None of the values below was calculated or measured; each is a machine-learned estimate of what the named method would yield. Some random noise has been added.

Property: interface segregation energy (lowest-energy interface site minus semiconductor bulk site); system: substitutional Sn at the junction of Ni2Ge and Ge(110) (remark: an idealized interface); ML-estimated r2SCAN value: -0.84 eV.
As for one Te atom in place of a host Si atom directly beside Nb at a site normally held by Si in Si (Fd-3m), the pair binding strength (energy by which the neutral pair lies below its separate neutral constituents) with ML-estimated HSE06 comes out at 1.5 eV.
ML-estimated r2SCAN+rVV10 | the TiAl(101)/ZrO2-ended cubic perovskite-type BaZrO3(001) stack with S at an areal density of 12.5 nm^-2 between the layers (remark: this method failed a lab check: a work of adhesion's change between two substrates) | film-substrate work of separation (including relaxation, with the impurity remaining on the surface where it is more stable) | about 0.5 J/m2
Within the ML-estimated r2SCAN approximation, the segregation energy (minimum dopant energy over interface sites minus its energy within the semiconductor) for a single Mo interstitial at the interface of LaRh2 on SiGe(001) (remark: an idealized interface) takes the value about -1.8 eV.
Result for substitutional P at the boundary between Si(111) and a film of Li (remark: an idealized interface), ML-estimated r2SCAN level, dopant segregation energy (positive if the dopant prefers the semiconductor interior to every interface site): -1.1 eV.
In this work, the pair binding energy (energy of the isolated neutral defects minus that of the neutral pair) for Be at a site normally held by Te next to H substituting for Mo in monolayer MoTe2 at the ML-estimated HSE06 level is 1.6 eV.
Within ML-estimated HSE06, the defect-pair binding energy (all species neutral, positive for attraction) for an extra S atom between lattice sites and the Br_O substitutional defect side by side in MgO (Fm-3m) comes to 3.80 eV.
The ML-estimated r2SCAN functional places the relaxed work of separation (cost per unit area of detaching the film, with the impurity on the more favourable face) for CuAu(101) in contact with rock salt-type TaN(110) across an interface containing 6.1 atoms/nm² of Cl (remark: not checked against measurements) at 0.15 J/m².
Based on ML-estimated r2SCAN+rVV10, the relaxed separation work for Pd(001) bonded to polar orthorhombic hafnia-type HfO2(210) with 8.8 atoms/nm² of O in between (remark: this method failed a lab check: a work of adhesion's change between two substrates) is estimated at 1.18 J/m².
For reference, the ML-estimated r2SCAN+rVV10 interfacial work of separation for a film of Re(0001) on TiO2(101) (rutile structure) with a sheet density of 6.0e14 S atoms per cm² at the interface (remark: this method failed a lab check: a work of adhesion's change between two substrates) is 0.5 J/m2.
Modelling La(001) on β-YF3-type YF3(010) with 8.4 atoms of N per square nanometre trapped beneath the film (remark: not checked against measurements) with ML-estimated r2SCAN, one finds that the interfacial work of separation (both surfaces relaxed, impurity retained by the one that binds it more strongly) is 1.3 J/m².
Within ML-estimated r2SCAN, the segregation energy (minimum dopant energy over interface sites minus its energy within the semiconductor) for the F_i defect at the plane of contact between HfH2 and Si(001) (remark: an idealized interface) comes to -1.3 eV.
According to ML-estimated HSE06, the neutral binding energy (referenced to the two isolated neutral defects, positive if pairing is favoured) for the nearest-neighbour configuration of a single Pd interstitial and a substitutional Co atom in Si (Fd-3m) equals 1.7 eV.
Question: For TiSi-ended Ti5Si3(0001) (Mn5Si3 structure) covered first with O at 0.86 monolayer coverage and then with Al(111) (remark: this method has passed no lab check, and failed one on pairs that react), what is the relaxed adhesion energy (work per area to split the interface, minimized over which surface keeps the impurity) in ML-estimated r2SCAN+rVV10? Answer: 1.8 J/m2.
The ML-estimated r2SCAN result for the solute segregation energy (energy with the dopant at its preferred interface site less that with it in the semiconductor) of the YIn3/Si(001) heterointerface hosting a substitutional Be atom (remark: an idealized interface) is -1.74 eV.
Result for one P atom in place of a host Si atom placed at the LaGe-on-Si(001) interface (remark: an idealized interface), ML-estimated r2SCAN level, segregation energy (dopant energy at the best interface site minus that inside the semiconductor): -2.1 eV.
Question: For a single N atom replacing Si located at the Si(110)/Ca boundary (remark: an idealized interface), what is the interface segregation energy in ML-estimated r2SCAN? Answer: -2.5 eV.
This section concerns the 1NN complex of Ba on the Si sublattice with interstitial Na in SiO2 (P3221), whose binding energy (energy released when two neutral defects form a neutral pair) in ML-estimated HSE06 is about 6.8 eV.
